Estimated by a model fitted to DFT

Formula, Space group, Case, Theory, Remark, Result
ZB GaAs, -, Sr on the Ga sublattice paired with the Sc-on-Ga substitution at nearest-neighbour distance, ML-HSE06, shallow levels aren't counted, ε(+1/0) above the valence band maximum 0.05 eV
cubic BN, -, lanthanum in place of one boron atom next to selenium on the nitrogen site, surrogate HSE06, shallow levels aren't counted, thermodynamic +3/+2 level above the valence band 0.07 eV
beta-Ga2O3, C2/m, Y on the Ga sublattice and I at a site normally held by O side by side, ML-HSE06, shallow levels aren't counted, energy of the +3/+2 transition above the valence band top 0.61 eV
rutile GeO2, -, complex of substitutional Sc on the Ge sublattice and a Cl_i interstitial, ML-HSE06, shallow levels aren't counted, transition level for +2/+1 relative to the VBM 0.3 eV
hexagonal La2O3, P-3m1, As_O-Be_La pair, ML-HSE06, shallow levels aren't counted, +4/+2 level relative to the VBM 2.13 eV
α-quartz SiO2, -, 1NN complex of the Ag_Si substitutional defect with S at a site normally held by O, surrogate HSE06, shallow levels aren't counted, +1/-1 thermodynamic level (from VBM) 2.41 eV
3C-SiC, F-43m, S in place of one C atom next to a Mn atom at an interstitial site, surrogate HSE06, shallow levels aren't counted, location of ε(+3/+2) above the valence band edge 0.76 eV
wurtzite GaN, -, Cl at an interstitial site in the first coordination shell of the Sr-on-Ga substitution, estimated HSE06, shallow levels aren't counted, thermodynamic charge transition level (0/-1) from the valence band 2.8 eV
rock-salt MgO, -, "nearest-neighbor pair of an extra, interstitial Cr atom and a N atom occupying an O site", estimated HSE06, shallow levels aren't counted, transition level above valence band (0/-1) 5.76 eV
tetragonal SrTiO3, -, 1NN complex of Li at a site normally held by Sr with the Ti_Sr substitutional defect, ML-HSE06, shallow levels aren't counted, (+1/0) level measured from the valence band maximum 2.81 eV
polar orthorhombic HfO2, -, F on O's site next to Na on Hf's site, ML-estimated HSE06, shallow levels aren't counted, ε(-2/-4) above the valence band maximum 5.94 eV
C, Fd-3m, "Cl at a C site paired with an extra, interstitial H atom", ML-HSE06, shallow levels aren't counted, transition level above valence band (+2/+1) 2.11 eV
β-Si3N4, -, vacancy of N next to interstitial Na, surrogate HSE06, shallow levels aren't counted, transition level above valence band (+2/0) 1.87 eV
wurtzite ZnO, -, magnesium replacing a zinc atom next to a C_i interstitial, ML-HSE06, shallow levels aren't counted, E(+2/+1) − E_VBM 1.07 eV
"crystalline InGaZnO4, with Ga and Zn ordered in rows", -, V_Ga-V_Ga complex, surrogate HSE06, shallow levels aren't counted, ε(-1/-2) − E_V 1.76 eV